Calculated results with some random noise added

monoclinic hafnium oxide, yttrium–vacancy pair moving on the hafnium sublattice, charge state -5 | approximate r²SCAN (remark: The guest and the vacancy have formal charges of one sign, so they may repel, and be kept together only by the definition) | migration barrier (along [0 0 1]) 2.48 eV